A fitted model's guesses for real and hypothetical materials (not first-principles results).

[ML-r²SCAN] Pd3W/a-Al2O3, interfacial oxygen 2 nm⁻² (remark: a learned potential made the glass; this method failed a lab check): effective gate work function φm,eff = 4.93 eV
[ML-r²SCAN] Mn3Au/a-SiO2 (remark: a learned potential made the glass; this method failed a lab check): effective gate work function φm,eff = 4.40 eV
[ML-r²SCAN] crystalline V3AlTi4 on amorphous HfO2 with 2 O/nm² between them (remark: a learned potential made the glass; this method failed a lab check): effective gate work function φm,eff = 3.64 eV
[ML-r²SCAN] Sc3Rh/a-Al2O3 (remark: a learned potential made the glass; this method failed a lab check): effective gate work function φm,eff = 3.43 eV
[ML-r²SCAN] Au3Ta/a-HfSiO4 (remark: a learned potential made the glass; this method failed a lab check): effective gate work function φm,eff = 4.65 eV
[ML-r²SCAN] crystalline Mo3Ru/a-ZrO2, interfacial oxygen 4.5 nm⁻² (remark: a learned potential made the glass; this method failed a lab check): effective gate work function φm,eff = 4.38 eV
[ML-r²SCAN] Mo3Be on amorphous ZrO2 with 2 O/nm² between them (remark: a learned potential made the glass; this method failed a lab check): effective gate work function φm,eff = 4.08 eV
[ML-r²SCAN] crystalline MoZnC2/a-SiO2 (remark: a learned potential made the glass; this method failed a lab check): effective gate work function φm,eff = 3.96 eV
[ML-r²SCAN] crystalline CrMo/a-HfO2, interfacial oxygen 7 nm⁻² (remark: a learned potential made the glass; this method failed a lab check): effective gate work function φm,eff = 4.44 eV
[ML-r²SCAN] Lu3Tl/a-Al2O3 (remark: a learned potential made the glass; this method failed a lab check): effective gate work function φm,eff = 3.41 eV
[ML-r²SCAN] CoIr/a-HfSiO4 (remark: a learned potential made the glass; this method failed a lab check): effective gate work function φm,eff = 4.95 eV
[ML-r²SCAN] W3Ni/a-Al2O3 (remark: a learned potential made the glass; this method failed a lab check): effective gate work function φm,eff = 4.14 eV
[ML-r²SCAN] largely disordered strontium/a-HfSiO4, interfacial oxygen 7 nm⁻² (remark: a learned potential made the glass; this method failed a lab check): effective gate work function φm,eff = 3.62 eV
[ML-r²SCAN] Ag3Au/a-HfSiO4, interfacial oxygen 7 nm⁻² (remark: a learned potential made the glass; this method failed a lab check): effective gate work function φm,eff = 6.11 eV
[ML-r²SCAN] crystalline Nb3ZrN4/a-HfSiO4 (remark: a learned potential made the glass; this method failed a lab check): effective gate work function φm,eff = 4.28 eV
[ML-r²SCAN] crystalline W3Sc on amorphous ZrO2 (remark: a learned potential made the glass; this method failed a lab check): effective gate work function φm,eff = 3.71 eV
[ML-r²SCAN] largely disordered Sc3Nb/a-Al2O3 (remark: a learned potential made the glass; this method failed a lab check): effective gate work function φm,eff = 3.36 eV
[ML-r²SCAN] Mn3Ta/a-HfO2 (remark: a learned potential made the glass; this method failed a lab check): effective gate work function φm,eff = 3.89 eV
[ML-r²SCAN] Pd3Mn/a-Al2O3 (remark: a learned potential made the glass; this method failed a lab check): effective gate work function φm,eff = 4.87 eV
[ML-r²SCAN] Au3Sr on amorphous HfO2 (remark: a learned potential made the glass; this method failed a lab check): effective gate work function φm,eff = 3.58 eV
[ML-r²SCAN] largely disordered BeIr on amorphous Al2O3 with 7 O/nm² between them (remark: a learned potential made the glass; this method failed a lab check): effective gate work function φm,eff = 4.94 eV
[ML-r²SCAN] La3Ru on amorphous SiO2 (remark: a learned potential made the glass; this method failed a lab check): effective gate work function φm,eff = 3.04 eV
[ML-r²SCAN] PtSr/a-Al2O3, interfacial oxygen 4.5 nm⁻² (remark: a learned potential made the glass; this method failed a lab check): effective gate work function φm,eff = 3.74 eV
[ML-r²SCAN] Sb3Nb/a-HfO2 (remark: a learned potential made the glass; this method failed a lab check): effective gate work function φm,eff = 4.59 eV